Machine-learning estimates, not calculations

According to surrogate HSE06, substitutional Ge on the C sublattice beside Al substituting for C in 4H-SiC in P63mc has a binding energy (positive if they attract) (Fermi level at the conduction band's bottom) of -0.22 eV.

According to ML-HSE06, a single Cr interstitial as a nearest neighbour of a single As atom replacing Hf in ferroelectric orthorhombic HfO2 has a binding energy of the +4 complex of 0.18 eV.

According to estimated HSE06, Sn occupying one B site and substitutional B on the N site side by side in bulk hexagonal BN has an energy released by the reaction B_N(-1) + Sn_B(+1) → B_N–Sn_B(0) of 2.94 eV.

According to estimated HSE06, the first-neighbour pair formed by a vacancy left by a missing Ga atom and As at a site normally held by Ga in wurtzite GaN (remark: shallow levels aren't counted) has a transition level above valence band (+2/+1) of 0.42 eV.

According to estimated r2SCAN, diffusing Pd interstitials, q = +2 in ZnS (zinc-blende) has a migration barrier of 0.77 eV.

According to estimated HSE06, I on O's site next to Sr on Zr's site in monoclinic ZrO2 in P21/c has a binding energy of the -1 complex of 1.06 eV.

At the ML-predicted HSE06 level, the Co interstitial in the first coordination shell of a vacant Zn site in crystalline InGaZnO4, with Ga and Zn ordered in rows (remark: shallow levels aren't counted) shows a transition level for +3/+2 relative to the VBM of 0.13 eV.

At the surrogate HSE06 level, a lutetium atom occupying an aluminum site beside germanium at an aluminum site in wurtzite AlN shows an energy released by the reaction Ge_Al(-1) + Lu_Al(0) → Ge_Al–Lu_Al(-1) of 0.43 eV.

According to ML-predicted HSE06, a complex of As on the Ge site and substitutional Te on the Ge sublattice in diamond-cubic Ge in Fd-3m has a binding energy (positive if they attract) (As_Ge(+1) + Te_Ge(+2) → As_Ge–Te_Ge(+3)) of -0.86 eV.

According to ML-HSE06, W interstitial in the 0 charge state in AlAs in F-43m (zinc-blende) has a kinetic barrier to long-range diffusion of 1.67 eV.

At the ML-HSE06 level, Li in place of one Ge atom next to interstitial K in α-quartz GeO2 (remark: shallow levels aren't counted) shows a transition level above valence band (+1/0) of 1.03 eV.

According to estimated HSE06, the Sr_Ga-F_i pair in zinc-blende GaAs in F-43m has a binding energy evaluated at the conduction band's bottom of 0.2 eV.

According to ML-predicted r2SCAN, Mo(i)(+4) in CaF2 in Fm-3m (fluorite-type) has a migration barrier of 2.54 eV.

At the ML-estimated HSE06 level, mobile interstitial Ni carrying total charge +2 in silicon shows a migration energy of 0.62 eV.

At the ML-r2SCAN level, Ti(i) in charge state +2 in wurtzite ZnO shows a rate-limiting migration barrier of 1.06 eV.

At the ML-estimated HSE06 level, a Re atom occupying a Si site paired with S in place of one O atom in alpha-quartz SiO2 shows a binding energy (positive if they attract) (Fermi level at the conduction band's bottom) of 1.14 eV.

At the estimated HSE06 level, a S_O substitution paired with a Mn_i interstitial in monoclinic Ga2O3 (remark: shallow levels aren't counted) shows a ε(+2/+1) − E_V of 2.55 eV.

At the surrogate r2SCAN level, the -3 state of interstitial N in InP (zinc-blende) shows a diffusion barrier of 1.54 eV.

At the ML-predicted HSE06 level, Hf_i [+3] in SnO (tetragonal) shows a long-range migration barrier of 1.29 eV.

According to ML-r2SCAN, Cu hopping via vacancies in Al2O3 in C2/m (θ-phase, on Al's site, paired with a vacancy of Al, charge -4) has a migration barrier of 2.21 eV.

According to surrogate HSE06, a complex of Re at a site normally held by Si and the As-on-Si substitution at nearest-neighbour separation in Si2N2O in Cmc21 (remark: shallow levels aren't counted) has a thermodynamic +2/+1 level above the valence band of 2.21 eV.

At the ML-estimated r2SCAN level, substitutional Hf on the Cu sublattice diffusing with a Cu vacancy in fcc Cu shows a migration barrier of 0.86 eV.

According to ML-estimated HSE06, the Al_Ti-P_O complex in tetragonal SrTiO3 has a binding energy for Al_Ti(-1) + P_O(+3) → Al_Ti–P_O(+2) of 0.82 eV.

According to surrogate HSE06, In at a site normally held by Hf and Zn on the Hf sublattice side by side in hafnon, HfSiO4 (remark: shallow levels aren't counted) has a ε(-2/-3) above the valence band maximum of 1.69 eV.

At the surrogate HSE06 level, a nearest-neighbor pair of an O atom at an interstitial site and interstitial F in Cu2O in Pn-3m (remark: shallow levels aren't counted) shows an energy of the -1/-2 transition above the valence band top of 1.97 eV.

According to ML-predicted HSE06, C on O's site next to Nb on Ti's site in anatase TiO2 in I41/amd has a fixed-charge binding energy for C_O(+6) + Nb_Ti(+1) → C_O–Nb_Ti(+7) of -0.47 eV.

According to estimated HSE06, the Na interstitial paired with F at a site normally held by O at nearest-neighbour distance in rock-salt MgO has a binding energy when E_F lies at the conduction band's bottom of 0.36 eV.

According to surrogate HSE06, As_In–V_In pair in charge state -1 in In2O3 in Ia-3 (bixbyite) has a rate-limiting migration barrier of 2.87 eV.

At the surrogate HSE06 level, Al on interstitial sites in charge state +3 in zinc-blende ZnTe shows an activation energy for migration of 1.09 eV.

At the estimated HSE06 level, a nearest-neighbor pair of W on the Y site and Li in place of one Y atom in C-type Y2O3 shows a binding energy (attraction positive) for Li_Y(-2) + W_Y(-1) → Li_Y–W_Y(-3) of -0.14 eV.

According to surrogate HSE06, an extra Cu atom between lattice sites and the C_O substitutional defect on neighbouring sites in hexagonal La2O3 (remark: shallow levels aren't counted) has a position of the 0/-1 level above the VBM of 3.32 eV.

According to surrogate HSE06, Sr at a site normally held by Ga paired with the In monovacancy at nearest-neighbour distance in CuAu-I ordered InGaAs2 in P-4m2 (an ordered alloy) (remark: shallow levels aren't counted) has a transition level for -1/-2 relative to the VBM of 0.53 eV.